Estimates for ideal, clean interfaces

1. P63/mcm Zr5Al3C(10-10) on P63/mmc Os(10-10): ML-r2SCAN+rVV10 work per unit area to separate the interface into two free surfaces 4.84 J m-2
2. Fm-3m NdTe(100) on P-4m2 HgCdTe2(001) [zincblende (100)]: ML-r2SCAN+rVV10 (remark: this method failed a lab check: work of separation) work per unit area to separate the interface into two free surfaces 0.86 J m-2
3. polar orthorhombic hafnia-type HfO2 (100) covered by Co (0001): ML-r2SCAN+rVV10 (remark: this method failed a lab check: a work of adhesion's change between two substrates) reversible work per unit area to separate the interface into two free surfaces 1.44 J m-2
4. LaPd3 (100) on a Ba3MgNb2O9 (10-12) substrate: ML-r2SCAN+rVV10 (remark: this method failed a lab check: work of separation) work per unit area to separate the interface into two free surfaces 1.32 J m-2
5. Sb2Te (0001) on a Dy2O2Te (101) substrate: ML-r2SCAN+rVV10 (remark: this method failed a lab check: work of separation) work per unit area to separate the interface into two free surfaces 0.33 J m-2
6. RuP2 (010) on a CsAgO (101) substrate: ML-r2SCAN+rVV10 work per unit area to separate the interface into two free surfaces 0.51 J m-2
7. CaAg (001) on a ScGe (010) substrate: ML-r2SCAN+rVV10 work per unit area to separate the interface into two free surfaces 1.27 J m-2
8. P63/mmc C(0001) on I4/mcm Ir3Si(001): ML-r2SCAN+rVV10 work per unit area to separate the interface into two free surfaces 0.54 J m-2
9. YSF (0001) on a CsPbF3 (100) substrate: ML-r2SCAN+rVV10 work per unit area to separate the interface into two free surfaces 0.69 J m-2
10. NbO (100) on a BaSb2O6 (11-20) substrate: ML-r2SCAN+rVV10 (remark: this method failed a lab check: work of separation) work per unit area to separate the interface into two free surfaces 3.48 J m-2
11. AlB2-type YSi2 (10-11) on a MgGeP2 (110) substrate: ML-r2SCAN+rVV10 (remark: this method failed a lab check: work of separation) work per unit area to separate the interface into two free surfaces 1.17 J m-2
12. CaCrO4 (101) on a Rb2ZnCl4 (011) substrate: ML-r2SCAN+rVV10 work per unit area to separate the interface into two free surfaces 0.48 J m-2
13. I-42m V3S(110) on Fm-3m InTe(100): ML-r2SCAN+rVV10 work per unit area to separate the interface into two free surfaces 1.68 J m-2
14. NbPd3 (101) on a Nb (100) substrate: ML-r2SCAN+rVV10 work per unit area to separate the interface into two free surfaces 4.67 J m-2
15. Ba2ZrS4 (001) on a La2O2S (0001) substrate: ML-r2SCAN+rVV10 work per unit area to separate the interface into two free surfaces 0.6 J m-2
16. I4/mcm Co2B(101) on Fm-3m YPo(100): ML-r2SCAN+rVV10 work per unit area to separate the interface into two free surfaces 2.35 J m-2